ML estimates (not calculations).

formula	space group	functional	plasma energy [eV]
Mn2Ge	Cmcm, no. 63	ML-r2SCAN meta-GGA	3.06